Machine-learning estimates, not calculations

[ML-estimated HSE06] wurtzite GaN (P63mc), one Hf atom in place of a host Ga atom in the first coordination shell of the Mg_Ga substitutional defect: defect-pair binding energy for Hf_Ga(+1) + Mg_Ga(-1) → Hf_Ga–Mg_Ga(0) = 0.54 eV
[surrogate HSE06] zinc-blende SiGe (F-43m), vacant Ge site as a nearest neighbour of one Na atom in an interstitial position, an ordered alloy: binding energy (positive if they attract) (v_Ge(0) + Na_i(+1) → v_Ge–Na_i(+1)) = 0.62 eV
[ML-estimated HSE06] tetragonal SrTiO3 (I4/mcm), Ti monovacancy and Hf on the Sr sublattice on neighbouring sites: binding energy (positive if they attract) (Fermi level at the host's own trapped hole's level) = 0.23 eV
[estimated HSE06] InGaZnO4 (P2/m), one Sn atom in place of a host In atom and Fe substituting for In on neighbouring sites, an ordered alloy: binding energy (positive if they attract) (Fe_In(-1) + Sn_In(+1) → Fe_In–Sn_In(0)) = 0.35 eV
[ML-estimated HSE06] monoclinic HfO2, vacancy of O next to interstitial Li: binding energy (attraction positive) for v_O(-1) + Li_i(+1) → v_O–Li_i(0) = 1.24 eV
[ML-predicted HSE06] monoclinic ZrO2, tellurium at an oxygen site next to a vacant oxygen site: binding energy (positive if they attract) (Fermi level at mid-gap) = 1.54 eV
[estimated HSE06] diamond-cubic Ge (Fd-3m), substitutional Au on the Ge sublattice next to interstitial F: pair binding energy (Au_Ge(0) + F_i(-1) → Au_Ge–F_i(-1)) = 0.46 eV
[estimated HSE06] 4H-SiC, complex of Mg substituting for Si and Pt substituting for Si: pair binding energy (Mg_Si(-2) + Pt_Si(0) → Mg_Si–Pt_Si(-2)) = 0.29 eV
[ML-predicted HSE06] beta-Ga2O3, Re on Ga's site next to Si on Ga's site: E_B (neutral) = 0 eV
[estimated HSE06] α-quartz SiO2 (P3221), Al at a Si site next to an extra, interstitial O atom: binding energy with the Fermi level at the conduction band's bottom = -1.47 eV
[surrogate HSE06] 2H-WSe2 (P63/mmc), rhenium on the tungsten site next to tin at a tungsten site: binding energy associated with Re_W(+1) + Sn_W(-1) → Re_W–Sn_W(0) = 0.4 eV
[surrogate HSE06] diamond cubic Si, complex of Pd at a Si site and a Ni atom at an interstitial site: neutral binding energy = 0.5 eV
[surrogate HSE06] bulk 2H-MoS2, one Na atom in place of a host Mo atom as a nearest neighbour of an interstitial Cu atom: binding energy (attraction positive) for Na_Mo(-3) + Cu_i(+1) → Na_Mo–Cu_i(-2) = 1.62 eV
[ML-HSE06] zinc-blende GaAs, nearest-neighbor pair of a Ga vacancy and Ba substituting for Ga: binding energy when E_F lies at the valence band's top = 1.47 eV
[surrogate HSE06] β-Si3N4, nearest-neighbor pair of a lithium interstitial and aluminum replacing a silicon atom: complex binding energy, Al_Si(-1) + Li_i(-1) → Al_Si–Li_i(-2) = -0.27 eV
[estimated HSE06] fluorite CeO2, nearest-neighbor pair of Zn replacing a Ce atom and Al at a Ce site: energy lowering upon pairing, Al_Ce(-1) + Zn_Ce(-2) → Al_Ce–Zn_Ce(-3) = 0.24 eV